Estimates, from a fitted model

Short answer: ML-estimated Debye temperature of Bi0.0178Ba0.8722Ir4P12 is 310 K.
Short answer: ML-estimated Debye temperature of Lu0.6Sc0.4MnSi is 370 K.
Short answer: ML-estimated Debye temperature of Li6GeCl8 is 320 K.
Short answer: ML-estimated Debye temperature of PtGa2Ir3 is 270 K.
Short answer: ML-estimated Debye temperature of MgPd2Ti is 280 K.
Short answer: ML-estimated Debye temperature of CrAs2 is 400 K.
Short answer: ML-estimated Debye temperature of Bi0.1PdPb1.9 is 150 K.
Short answer: ML-estimated Debye temperature of Cr15Pd2Se15 is 240 K.
Short answer: ML-estimated Debye temperature of Rh3In14 is 150 K.
Short answer: ML-estimated Debye temperature of MgTaTiNbMo is 310 K.
Short answer: ML-estimated Debye temperature of HfMnN2 is 680 K.